# ML estimates

Calculations on La4PTe3 [I4/mmm] with ML-r2SCAN+rVV10 yield a binding energy per atom relative to free atoms (SOC included) of 5.20 eV per atom.

With ML-r2SCAN, we obtain for RbZrGa2Ni2Au3 [Pnma] an energy width ΔE of the hyperbolic window of 0.001 eV.